Neither calculated nor measured, every value below is a machine-learned model's estimate of what the named method would find. Some random noise has been added.

The ML-r2SCAN value of the separation energy per unit area (after relaxation, impurity kept on the side that minimizes the energy) for the Ir (111)/baddeleyite-structured ZrO₂ (001) junction incorporating hydrogen at a dose of 1.1e15 cm^-2 (remark: not checked against measurements) is about 0.2 J m-2.
In ML-r2SCAN+rVV10, the impurity-modified work of separation associated with Ir (111) in contact with baddeleyite-structured ZrO₂ (1̄11) across an interface containing 0.29 ML of magnesium (remark: this method failed a lab check: a work of adhesion's change between two substrates) is 1.8 J m-2.
According to ML-r2SCAN+rVV10, the interfacial work of separation (both surfaces relaxed, impurity retained by the one that binds it more strongly) for Au (111)/SnO₂ (110) with an amount of manganese equivalent to 0.92 ML between film and substrate (remark: this method failed a lab check: a work of adhesion's change between two substrates) equals 2.4 J m-2.
When Zn (0001) on B-terminated W₂B (001) with nitrogen at 1/2 monolayer coverage trapped beneath the film (remark: this method has passed no lab check, and failed one on pairs that react) is treated with ML-r2SCAN+rVV10, the impurity-modified work of separation is about 1.4 J m-2.
For Ni (001)/TiN (001) with fluorine at a coverage of 1/2 ML between film and substrate (remark: not checked against measurements), the relaxed interfacial work of separation expected from ML-r2SCAN is 0.64 J m-2.
For a system consisting of an overlayer of Rh (111) on LiF (110) with fluorine impurities at 9.0e14 cm⁻² at the buried interface (remark: this method failed a lab check: a work of adhesion's change between two substrates), the ML-r2SCAN+rVV10 relaxed work of separation is about 0.9 J m-2.
ML-r2SCAN+rVV10 predicts the relaxed work of separation for YF₃ (010) covered first with a sheet density of 4.5e14 boron atoms per cm² and then with Y (0001) (remark: this method failed a lab check: a work of adhesion's change between two substrates) to be 0.8 J m-2.
Checked the ML-r2SCAN separation energy per unit area (after relaxation, impurity kept on the side that minimizes the energy) for the Pt (001)-on-WO₃ (010) interface carrying sulfur impurities at 3.6e14 cm⁻² (remark: not checked against measurements) and got 0.1 J m-2.
Based on ML-r2SCAN, the work of adhesion (energy per area to part the interface into relaxed surfaces, leaving the impurity where the energy is lower) for baddeleyite-structured HfO₂ (1̄11) coated with Ru (0001), with 3/4 ML of nitrogen at the boundary (remark: not checked against measurements) is estimated at 1.20 J m-2.
ML-r2SCAN+rVV10 | an interface holding magnesium impurities at 1.1e15 cm⁻² between Rh (111) and CaCO₃ (101̄4) (remark: this method failed a lab check: a work of adhesion's change between two substrates) | separation energy per unit area (after relaxation, impurity kept on the side that minimizes the energy) | 0.6 J m-2
Modelling the Al (001)-on-B-terminated AlB₂ (0001) interface carrying zirconium impurities at 1.3e15 cm⁻² (remark: not checked against measurements) with ML-r2SCAN, one finds that the relaxed work of adhesion is 3.0 J m-2.
Density functional theory with ML-r2SCAN+rVV10 puts the film-substrate work of separation (including relaxation, with the impurity remaining on the surface where it is more stable) for the Bi (0001)/NiSi₂ (110) boundary decorated with fluorine at an areal density of 7.3 nm^-2 (remark: this method has passed no lab check, and failed one on pairs that react) at 0.56 J m-2.
[ML-r2SCAN] The work of separation (relaxed separated slabs minus the joined interface, per unit area, with the impurity on its preferred side) for RuAl (110)/Sr-terminated SrHfO₃ (101) with an amount of manganese equivalent to 0.15 ML between film and substrate (remark: not checked against measurements) is 1.5 J m-2.
The work of separation (relaxed, with the impurity staying on whichever surface gives the lower energy) for the interface between Fe (110) and NiGe (210) containing 5.0e14 nitrogen atoms per square centimetre (remark: this method has passed no lab check, and failed one on pairs that react), according to ML-r2SCAN+rVV10, is about 2.05 J m-2.
When YB₆ (111) covered first with fluorine at 0.43 monolayer coverage and then with Bi (0001) (remark: this method has passed no lab check, and failed one on pairs that react) is treated with ML-r2SCAN+rVV10, the relaxed film-substrate work of separation is 0.4 J m-2.
